# ML estimates for known or invented materials

Sb2O2(GeO3) (Cm) / ML-r²SCAN+rVV10 / predicted band-gap deformation potential dE_g/d ln V: 1.31 eV
BaVTaO6 (P-31c) / ML-r2SCAN / predicted band-gap deformation potential dE_g/d ln V: -0.64 eV
CH7ClCuIr2O6 (Pnma) / ML-r²SCAN+rVV10 / predicted band-gap deformation potential dE_g/d ln V: -0.24 eV
KCa3MgScZnTe7 (P1) / ML-r²SCAN+rVV10 / predicted band-gap deformation potential dE_g/d ln V: 2.28 eV
PbH2C4O4 (C2/c) / ML-r2SCAN / predicted band-gap deformation potential dE_g/d ln V: 1.65 eV
MnCrBe4O12 (P1) / ML-r²SCAN+U / predicted band-gap deformation potential dE_g/d ln V: 0.33 eV
SnGe10H20C13 (I213) / ML-r²SCAN+rVV10 / predicted band-gap deformation potential dE_g/d ln V: 1.10 eV
BaAl2Sb7P7Se11 (P1) / ML-r²SCAN+rVV10 / predicted band-gap deformation potential dE_g/d ln V: 1.97 eV
MgP2 (I4122) / ML-r2SCAN / predicted band-gap deformation potential dE_g/d ln V: 0.33 eV
Co2IrRhF10 (P1) / ML-r2SCAN / predicted band-gap deformation potential dE_g/d ln V: 0.09 eV
LaSm2Tm3SnS11 (P21/m) / ML-r2SCAN (remark: 4f levels left out) / predicted band-gap deformation potential dE_g/d ln V: 0.55 eV
Sr3Ta6C4O26 (Pnc2) / ML-r2SCAN / predicted band-gap deformation potential dE_g/d ln V: -1.57 eV
Sr3Al3TaGe2O14 (P-1) / ML-r2SCAN / predicted band-gap deformation potential dE_g/d ln V: -4.01 eV
Ca2NbVSbPO12 (P-1) / ML-r2SCAN / predicted band-gap deformation potential dE_g/d ln V: -0.90 eV
BiAlP2S8 (P222) / ML-r²SCAN+rVV10 / predicted band-gap deformation potential dE_g/d ln V: -0.13 eV